# Output of a DFT surrogate for possibly hypothetical materials (not simulated directly)

## tetragonal Li3Sn2 [P4/mbm]
ML-DFT (r2SCAN) results
reflectance dip wavelength: 542 nm

## LaZnPt2 [P6/mmm]
ML-DFT (r2SCAN) results
reflectance dip wavelength: 547 nm

## orthorhombic LaPt2In [Amm2]
ML-DFT (r2SCAN) results
reflectance dip wavelength: 519 nm

## MnAl2Sn [P-1]
ML-DFT (r2SCAN) results
reflectance dip wavelength: 510 nm

## cubic La4P [Pm-3m]
ML-r2SCAN+rVV10 results
reflectance dip wavelength: 483 nm

## monoclinic Cs2Zr3CrSe8 [Pm]
ML-DFT (r2SCAN) results
reflectance dip wavelength: 492 nm

## tetragonal Au2Pd3Si [P-4m2]
ML-DFT (r2SCAN) results
reflectance dip wavelength: 470 nm

## hexagonal Ti4AlC3 [P6_3/mmc]
ML-DFT (r2SCAN) results
reflectance dip wavelength: 481 nm

## orthorhombic ScSbTe [Pnma]
ML-DFT (r2SCAN) results
reflectance dip wavelength: 527 nm

## trigonal ordered LaMg0.5Zn1.5 [P-3m1]
ML-DFT (r2SCAN) results
reflectance dip wavelength: 624 nm

## hexagonal Ca2Rh [P6_3mc]
ML-r2SCAN+rVV10 results
reflectance dip wavelength: 469 nm

## Sc2Ir2SnSi [P4mm]
ML-DFT (r2SCAN) results
reflectance dip wavelength: 542 nm

## tetragonal CaAl2Si2 [I4/m]
ML-DFT (r2SCAN) results
reflectance dip wavelength: 553 nm

## orthorhombic CuNRh2 [Imm2]
ML-DFT (r2SCAN) results
reflectance dip wavelength: 503 nm

## tetragonal Ba3LaTi5SnO14 [I4/mmm]
ML-r2SCAN+U results
reflectance dip wavelength: 613 nm

## tetragonal SrPdIrGe2 [I-4m2]
ML-DFT (r2SCAN) results
reflectance dip wavelength: 481 nm